Estimates for ideal, clean interfaces

| crystal | theory | remark | result |
|---|---|---|---|
| HfRu(110)/NdPt2(100) junction | surrogate r2SCAN+rVV10 | - | work per unit area to separate the interface into two free surfaces 3.7 J/m^2 |
| ZrB12(100)/Pd7Se2(10-1) junction | surrogate r2SCAN+rVV10 | - | work per unit area to separate the interface into two free surfaces 3.5 J/m^2 |
| PrHg(110)/NbSi2(0001) junction | surrogate r2SCAN+rVV10 | - | work per unit area to separate the interface into two free surfaces 2.4 J/m^2 |
| V3Sb(110)/KMgF3(110) junction | surrogate r2SCAN+rVV10 | this method failed a lab check: work of separation | work per unit area to separate the interface into two free surfaces 1 J/m^2 |
| Fe2B(001)/Zr3Si(100) junction | surrogate r2SCAN+rVV10 | - | work per unit area to separate the interface into two free surfaces 3.8 J/m^2 |
| Pm-3m TiIr3(100) on P6/mmm YB2(10-10) | surrogate r2SCAN+rVV10 | - | work per unit area to separate the interface into two free surfaces 6.1 J/m^2 |
| Pb(100)/V8N(100) junction | surrogate r2SCAN+rVV10 | - | work per unit area to separate the interface into two free surfaces 2.5 J/m^2 |
| P-3m1 Co2AlSi2(0001) on Fm-3m ScSe(100) | surrogate r2SCAN+rVV10 | - | work per unit area to separate the interface into two free surfaces 2 J/m^2 |
| Fm-3m Pd(110) on P42/mnm RuO2(100) | surrogate r2SCAN+rVV10 | - | work per unit area to separate the interface into two free surfaces 2 J/m^2 |
| Fm-3m TaC(100) on P42/mnm MgF2(100) | surrogate r2SCAN+rVV10 | this method failed a lab check: work of separation | work per unit area to separate the interface into two free surfaces 0.5 J/m^2 |
| Ce(111) on Li2O(111) (antifluorite structure) | surrogate r2SCAN+rVV10 | this method failed a lab check: a work of adhesion's change between two substrates | reversible work per unit area to separate the interface into two free surfaces 0.7 J/m^2 |
| ScB12(100)/4H SiC(11-20) junction | surrogate r2SCAN+rVV10 | this method failed a lab check: work of separation | work per unit area to separate the interface into two free surfaces 3.7 J/m^2 |
| WB(001)/PbBr2(101) junction | surrogate r2SCAN+rVV10 | this method failed a lab check: work of separation | work per unit area to separate the interface into two free surfaces 0.6 J/m^2 |
| P4/nmm LaOF(001) on P63/mmc YSF(0001) | surrogate r2SCAN+rVV10 | - | work per unit area to separate the interface into two free surfaces 1.5 J/m^2 |
| TiW(110) [bcc (110)]/SnTe(110) junction | surrogate r2SCAN+rVV10 | this method failed a lab check: work of separation | work per unit area to separate the interface into two free surfaces 2.3 J/m^2 |
| Fm-3m GeTe(100) on F-43m NbFeSb(100) | surrogate r2SCAN+rVV10 | - | work per unit area to separate the interface into two free surfaces 2.1 J/m^2 |